| formula | symmetry | functional | static dielectric constant |
|---|---|---|---|
| GaO4V | I4_1/amd | ML-PBE0 | 16 |